Machine-learning estimates, not calculations

Task: estimate the ML-r2SCAN+rVV10 result for BaNbO3(100) on AgBr(100) (remark: this method failed a lab check: work of separation).
Answer: work of separation 1.28 J/m²

Task: estimate the ML-r2SCAN+rVV10 result for Nb2Se(100) on SiTe2(0001).
Answer: work of separation 1.24 J/m²